| crystal | space group | theory | vibrational free energy (100 K) [meV/atom] |
|---|---|---|---|
| CaZrFe3HgAu | F-43m | ML-r2SCAN | 20.9 |
| RaVWO6 | P-31c | ML-r2SCAN | 62.6 |
| Mo2Co21B6 | Fm-3m | ML-r2SCAN | 51.6 |
| MnGa2SiBi6Te12 | P1, #1 | ML-r2SCAN+rVV10 | 7.2 |
| CuMnTiS4 | Imma | ML-r2SCAN | 36.0 |
| RbOH | Pnma, #62 | ML-r2SCAN | 117.8 |
| Ba2V4As3PO22 | R-3c, #167 | ML-r2SCAN | 77.4 |
| NaLaTiO4 | P4/nmm, #129 | ML-r2SCAN | 55.9 |
| C17H11NO | P-1, #2 | ML-r2SCAN | 206.0 |
| NbV3O10 | P21, #4 | ML-r2SCAN+U | 73.4 |
| Sr2TaCr2AuO10 | P63/mmc, #194 | ML-r2SCAN+U | 61.7 |
| Pt3BiNi2 | P4/mmm, #123 | ML-r2SCAN | 16.1 |